The (111) surface of orthorhombic SrCaLu2O5 (strontium calcium lutetium oxide) in Pbam was studied in ML-DFT (r2SCAN), where its surface energy equals 1.23 J m-2.
Within ML-r²SCAN+rVV10, amorphous Sn53Ga36P11 oxide (remark: a learned potential made the glass) is found to have a dens. of 5.68 g/cm³.
The (103) surface of tetragonal YbMn2Si2 (ytterbium manganese silicide) in I4/mmm was studied in ML-DFT (r2SCAN), where its workfunction equals 3.80 eV.
amorphous PbO-Ga2O3-TeO2 (molar ratio 62.1:24.2:13.7) was studied in ML-r²SCAN+rVV10 (remark: a learned potential made the glass), where its Young modulus equals 39.1 GPa.
Within ML-r²SCAN+rVV10 with HSE06 band edges, a NbPd3(001)/LaYO3(110) Schottky contact (remark: this method failed a lab check) is found to have a Schottky barrier to the conduction band of 2.42 eV.
The neutral V_La defect in tetragonal La-Ir-In compound LaIrIn5 in P4/mmm (lanthanum chemical potential at its upper limit) was studied in ML-DFT (r2SCAN), where its defect formation enthalpy ΔHf equals 3.11 eV.
Within ML-DFT (r2SCAN), Tl4PaS4 in C2/m is found to have a G-modulus of 10.2 GPa.
monoclinic Y2C2I in C2/c was studied in ML-hybrid DFT (HSE06), where its estimated band gap Eg equals 0.00 eV.